Estimates for ideal, clean interfaces

Compound & Method & Remark & Separation work [J/m²] \\
\hline
HfH₂(101) [I4/mmm] on a SrZrN₂(101̄4) [R3̄m] substrate & ML-predicted r2SCAN+rVV10 & this method failed a lab check: work of separation & 1.15 \\